Estimated by a model fitted to DFT

Task: estimate the ML-estimated HSE06 result for Ag on Hf's site next to Si on Hf's site in monoclinic HfO2 (space group P21/c) (remark: shallow levels aren't counted).
Answer: (-3/-4) defect level below the bottom of the conduction band 0.27 eV

Q: What does estimated HSE06 give for Ta_Al–Si_O in sapphire (alumina) (remark: shallow levels aren't counted)?
A: The (+6/+4) defect level below the bottom of the conduction band is 6.47 eV.